Estimates, from a fitted model

Table. ML-estimated Debye temperature θ_D [K].
BaNi2Al9, 430
Ba5B2P (space group I4/mcm), 140
ScAsGe3, 320
GdAlRh, 250
Cu2Pb, 210
FeH5Pb4O8 (space group P-1), 210
LaNi2P1.81Ge0.19, 410
Mg0.6Mn0.4O, 700
Ta3AuC2, 340
Pd0.23Rh0.77, 440
Cr1.34Fe0.66As, 350
BiAg, 120
Na1.53Al0.98Si0.47Zn0.014 (space group P4/nmm), 350
TbB2C, 610
BaGe2Pd2, 230
Nb3P2, 440
CsYCdTe3, 140
Nb0.8Mn0.7Co0.3Sb, 320
ScRh3B0.21Br0.79, 300
Zr2Fe0.9Ni0.1, 260
YFe2Sn, 320
Se15Si4, 160
La3Sb5Te, 220
HfIr, 230